Estimates, from a fitted model

Columns: ML-estimated volume per atom [Å³]; ML-estimated thermal conductivity [W/(m K)]; ML-estimated T_m [K]
HfW2Se8Br14O2 29.7, 0.64, 502
BiCrSe2O 19.27, 1.19, 1227
SnC8O6 15.06, 4.51, 623
YbH0.57O1.43 11.54, 3.29, 1737
KCsSeO4 19.58, 1.05, 940
CaYAgTe3 29.4, 0.92, 1418
YMo2 19.76, 24.5, 2055
CsSmAs2H4GeO7 14.57, 1.03, 893
SnCN2 14.91, 7.2, 940
BHIN [Pnma, no. 62] 19.24, 3.03, 583
Cs7Bi5O2 41.2, 0.54, 814
ZnSbO2Cl 17.88, 1.47, 939
SrMgBP2H3O10 9.90, 1.96, 1151
KHfSnF7 15.34, 0.88, 830
Na4GaAl2O4Cl7 20.7, 1.38, 823
ReH8Cl6N2 [P4/mnc, no. 128] 14.25, 1.42, 477
BaRh13 15.35, 44.7, 1995
RhErO3 11.19, 4.59, 2044
LaNi3TeMo2P5 15.78, 8.3, 1694
Ba3Tl2H18Cl6O12 13.33, 0.90, 633
Zn2Te7Cl6 30.4, 0.85, 616
V2Co2PbO8 12.49, 2.09, 1375
MnTa2H6Pb2O6 12.08, 4.16, 874
Cs2AgAs2 35.5, 0.59, 895